{"formula": "O-terminated diamond(001)–Zr₂Pd interface", "xc": "ML-r²SCAN", "energy per unit interface area [J/m²]": -5.79}
{"formula": "copper tin telluride CuSn₂Te₃", "sg": "Immm, orthorhombic", "case": "(010) facet", "xc": "an ML model of the study of adsorption in HSE06+D4 (starting from r2SCAN+rVV10's structures)", "CO adsorption energy (HSE06+D4) [eV]": -0.22}
{"formula": "strontium monotelluride (110)", "sg": "Fm3̄m, cubic", "case": "from the bulk band edges", "xc": "ML-r2SCAN+rVV10", "ionization potential [eV]": 4.74}
{"formula": "P63/mmc Ti2GaN(0001) on Fddd RuGa2(001)", "xc": "ML-r2SCAN+rVV10 with HSE06 band edges", "remark": "this method failed a lab check", "n-type SBH [eV]": 0.79}
{"formula": "Fe₃TlY₃LaO₁₂", "sg": "Cmm2, orthorhombic", "xc": "ML-HSE06", "predicted energy gap [eV]": 2.74}
{"formula": "diamond(001)–Y interface", "xc": "ML-r²SCAN", "energy per unit interface area [J/m²]": 2.02}
{"formula": "amorphous Ge63Ta31Sc6 oxide", "xc": "ML-r2SCAN+rVV10", "remark": "a learned potential made the glass", "energy of formation ΔEf [eV/atom]": -2.26}
{"formula": "Bi2ZnZrO6", "sg": "R3", "case": "Co on Zr's site, in the growth that favours it most", "xc": "ML-r2SCAN with HSE06 band edges", "remark": "further charges may be stable", "formation energy with the Fermi level at midgap [eV]": 0.01}
{"formula": "Zn3TeS2", "sg": "Cc", "case": "Pd on Zn's site", "xc": "ML-HSE06", "remark": "further charges may be stable", "acceptor ionization energy (0/−) [eV]": 1.21}
{"formula": "HfRhCoAu intermetallic", "sg": "Pmmm, orthorhombic", "xc": "ML-r²SCAN", "heat of formation [eV/atom]": -0.51}
{"formula": "AuHf on amorphous HfO2 with 2 O/nm² between them", "xc": "ML-r²SCAN", "remark": "a learned potential made the glass", "work of separation with slabs frozen at the interface geometry [J/m²]": 3.78}
{"formula": "barium rhodium gold nitride Ba₂RhAuN", "sg": "P4/mmm, tetragonal", "case": "(103) facet", "xc": "ML-r²SCAN", "E_vac − EF [eV]": 2.33}
{"formula": "Hf₂MoAl₃ intermetallic", "sg": "P6₃/mmc, hexagonal", "xc": "ML-r²SCAN", "bare plasma frequency ωpl [eV]": 3.04}
{"formula": "non-crystalline Ga₁₃.₅Sn₁₁Si₁₁O₆₄.₄", "xc": "ML-r2SCAN+rVV10", "remark": "a learned potential made the glass", "energy of formation ΔEf [eV/atom]": -2.18}
{"formula": "Sr₈TeW₃O₂₀", "sg": "P312, trigonal", "case": "at 300 K", "xc": "ML-r²SCAN", "isotope-pure lattice thermal conductivity (LTC) [W/(m·K)]": 1.40}
{"formula": "Y₄GeBi₂", "sg": "I4̄2d, tetragonal", "xc": "ML-r2SCAN+rVV10", "heat of formation [eV/atom]": -0.97}
{"formula": "tin bismuth oxide Sn₃BiO", "sg": "Cmcm, orthorhombic", "case": "(021) facet", "xc": "ML-r²SCAN", "surface energy σ [J/m²]": 0.30}
{"formula": "non-crystalline Ca₁₃.₇Si₁₁.₉Nb₁₀.₅O₆₃.₈", "xc": "ML-r2SCAN+rVV10", "remark": "a learned potential made the glass", "energy of formation ΔEf [eV/atom]": -3.10}
{"formula": "copper(II) tantalate (221)", "sg": "Pbcn, orthorhombic", "xc": "ML-r²SCAN", "ionization potential [eV]": 6.76}
{"formula": "Ir(100)/MoSSe monolayer (S side down) junction", "xc": "ML-r2SCAN+rVV10", "unrelaxed interfacial cleavage energy [J/m²]": 1.89}
{"formula": "amorphous Al₂O₃ covered by Co₃W", "xc": "ML-r²SCAN", "remark": "a learned potential made the glass", "work of separation with slabs frozen at the interface geometry [J/m²]": 1.82}
{"formula": "Al₄As₃P (101)", "sg": "I4̄2m, tetragonal", "xc": "an ML model of the study of adsorption in HSE06+D4 (starting from r2SCAN's structures)", "energy change on hydrogen adsorption using the HSE06 hybrid functional with Grimme's D4 dispersion [eV]": 0.12}
{"formula": "MnNi₁₂Pt₃ intermetallic", "sg": "P4/mmm, tetragonal", "xc": "ML-r²SCAN", "bare plasma frequency ωpl [eV]": 5.39}
{"formula": "lanthanum hafnium carbide La₄HfC₅", "sg": "I4/m, tetragonal", "xc": "ML-r²SCAN", "ρ(300 K) [uOhm cm]": 93}